Machine-learning estimates, not calculations

| Crystal | Symmetry | Case | Functional | Result |
|---|---|---|---|---|
| hafnia | Pca2_1 | interstitial vanadium diffusion, polar orthorhombic, 1+ charge state | estimated DFT-r2SCAN | migration barrier 2.36 eV |
| YOF | R-3m | migration of interstitial bromine, rhombohedral, charge +3 | estimated HSE06 | migration enthalpy 1.73 eV |
| SiC | - | S_C bound to a nearest-neighbour C vacancy in charge state -1, 3C | estimated HSE06 | long-range migration barrier 3.96 eV |
| ZnSe | - | Zn-site Hf with an adjacent Zn vacancy with charge 0, zinc-blende | ML-predicted r2SCAN | energy barrier for diffusion (excluding formation) 1.61 eV |
| tetragonal ZrO2 | - | Ni_int, q = 0 | ML-HSE06 | kinetic barrier to long-range diffusion 1.37 eV |
| bixbyite Y2O3 | - | mobile interstitial Cu in the +2 charge state | ML-estimated HSE06 | long-range migration barrier 0.92 eV |
| rhombohedral LiTaO3 | - | Al atom at an interstitial site carrying total charge +1 | ML-r2SCAN | rate-limiting migration barrier 1.46 eV |
| NiSi | Pnma | vacancy-mediated Hf_Ni (V_Ni partner), orthorhombic | ML-predicted r2SCAN | migration barrier 2.25 eV |